Estimates, from a fitted model

# ML-estimated thermal conductivity [W/(m K)]
Ta<sub>2</sub>NiSe<sub>6</sub> [C2/m, #12]: 4.3
Mo<sub>2</sub>Al<sub>4</sub>Ca<sub>5</sub>O<sub>15</sub>: 3.6
Al<sub>5</sub>Sm<sub>3</sub>Se<sub>12</sub>: 1.1
ReTl3Cl7: 0.44
MnClO<sub>3</sub>: 3.5
Ag<sub>5</sub>Al<sub>2</sub>Nd<sub>3</sub>Te<sub>4</sub>S<sub>6</sub>: 0.54
Bi<sub>4</sub>Dy<sub>9</sub>Sb<sub>3</sub>O<sub>27</sub>: 1.2
Zr<sub>1.12</sub>Ir<sub>0.931</sub>Mn<sub>0.049</sub>Sb<sub>0.9</sub>: 6.6
CaSiS<sub>3</sub>: 1.8
AgNa<sub>2</sub>P: 1.5
AlTlTe<sub>2</sub>: 0.61
Cr0.4Y1.6O3: 3.4